Values estimated by a neural network for known or invented materials

- KNaGdTaO5 (P4/nmm): ML-r²SCAN single-crystal elastic constant C12 44 GPa